Ba2HfIrO6 in C2/m was studied in ML-HSE06, where its estimated band gap equals 0.83 eV. Within ML-HSE06, tetragonal AgBaCuSb2 in I-4m2 is found to have an estimated band gap of 0.00 eV.